Surrogate-model predictions

surrogate HSE06 hybrid DFT gives the tellurium-yttrium pair (Te_F–Y_Ca) in cubic CaF2 in Fm-3m an E_b (energy released on pairing) for E_F at midgap of 1.07 eV. surrogate HSE06 hybrid DFT predicts that O on C's site next to interstitial K in 4H-SiC in P63mc has an E_b (energy released on pairing) for E_F at the VBM of -0.85 eV. estimated r2SCAN meta-GGA gives cobalt diffusing interstitially in monoclinic HfO2 in P2_1/c (monoclinic, 1+ charge state) a migration barrier of 2.95 eV. ML-estimated r2SCAN meta-GGA predicts that sulfur diffusing interstitially in tetragonal SnO in P4/nmm (tetragonal, 2- charge state) has a migration barrier of 0.46 eV. estimated HSE06 hybrid DFT predicts that the carbon-zirconium pair (C_Si–Zr_Si) in β-Si3N4 has an E_b (energy released on pairing) for (C_Si-Zr_Si) (q = 0) formed from C_Si (q = 0) + Zr_Si (q = 0) of 0.73 eV. estimated HSE06 hybrid DFT gives B on Mg's site next to Cd on Mg's site in MgO in Fm-3m an E_b (energy released on pairing) for (B_Mg-Cd_Mg) (q = 0) formed from B_Mg (q = 0) + Cd_Mg (q = 0) of 0.75 eV. surrogate r2SCAN meta-GGA predicts that migration of the As_O–V_O pair in tetragonal SnO2 in P4_2/mnm (rutile, 1+ charge state) has a migration barrier of 2.57 eV. estimated HSE06 hybrid DFT predicts that a vacancy of Al next to interstitial Ni in alpha-Al2O3 in R-3c has an E_b (energy released on pairing) for (V_Al-Ni_i) (q = +2) formed from V_Al (q = 0) + Ni_i (q = +2) of 3.61 eV. surrogate HSE06 hybrid DFT gives the nickel-vacancy pair (Ni_La–V_Al) in rhombohedral LaAlO3 (remark: shallow levels aren't counted) an ε(−/2−) − E_v of 1.22 eV. ML-predicted HSE06 hybrid DFT gives the lithium-oxygen pair (Li_La–O_i) in hexagonal La2O3 an E_b (energy released on pairing) for (Li_La-O_i) (q = 0) formed from Li_La (q = 0) + O_i (q = 0) of 0.98 eV. estimated HSE06 hybrid DFT gives Cl on N's site next to a vacancy of N in wurtzite AlN in P63mc (remark: shallow levels aren't counted) an ε(+/0) − E_v of 4.28 eV. ML-predicted HSE06 hybrid DFT gives the aluminum-chromium pair (Al_B–Cr_i) in c-BN an E_b (energy released on pairing) for (Al_B-Cr_i) (q = +1) formed from Al_B (q = 0) + Cr_i (q = +1) of 0.24 eV.